compound	symmetry	theory	result
Ba2CdS3	#62	ML-HSE06 hybrid DFT	electronic permittivity 4.93
AgO4TaZn	#82	ML-r2SCAN meta-GGA	electronic permittivity 3.45
HfIn2MgO6	#146	ML-r2SCAN meta-GGA	electronic permittivity by r2SCAN 4.07
Li3Cd2In5S10	I-42d	ML-r2SCAN meta-GGA	electronic permittivity by r2SCAN 5.43
NOF3	R3m	ML-r2SCAN meta-GGA	electronic permittivity 1.88
Bi2K2MnPa2Te10	#2	ML-r2SCAN+rVV10 and HSE06	electronic permittivity 9.2
Sr2InTaO6	C2/m	ML-r2SCAN meta-GGA	electronic permittivity 4.08
AlCaF15Sc2Sr2	#71	ML-r2SCAN+U and HSE06	electronic permittivity 2.12
Ba3Br4O5Si2	#90	ML-r2SCAN meta-GGA	electronic permittivity 3.09
LaAsP4	P21/m	ML-HSE06 hybrid DFT	electronic permittivity 10.4
BiHo3S3Te3	#206	ML-r2SCAN meta-GGA	electronic permittivity 9.1
Cs2N2Pt	#164	ML-HSE06 hybrid DFT	electronic permittivity 5.50
CoSn6IrF6	P21	ML-r2SCAN meta-GGA	electronic permittivity 7.83
In6Mg2Te12Zn	#82	ML-r2SCAN meta-GGA	electronic permittivity by r2SCAN 7.87
O4Sr2W	#225	ML-r2SCAN meta-GGA	electronic permittivity 6.04
Cu2Na2Se4Ti	#132	ML-r2SCAN and PBEsol+U	electronic permittivity 6.70
CsGe3HPSe7	#12	ML-HSE06 hybrid DFT	electronic permittivity 6.14
HfWRe2N6	P-1	ML-r2SCAN meta-GGA	electronic permittivity by r2SCAN 14.7
Ge4H6O11	#5	ML-r2SCAN meta-GGA	electronic permittivity by r2SCAN 2.66
CaLaNO	#160	ML-r2SCAN meta-GGA	electronic permittivity by r2SCAN 5.54
BiO3Sc	#62	ML-PBEsol+U	electronic permittivity 6.34
Gd2O9W2	#63	ML-r2SCAN meta-GGA	electronic permittivity 4.76
CrO8RbSe2	#147	ML-HSE06, on the structure from r2SCANh	electronic permittivity in HSE06 2.80
sodium gallate (NaGaO2)	#166	ML-HSE06 hybrid DFT	electronic permittivity 3.20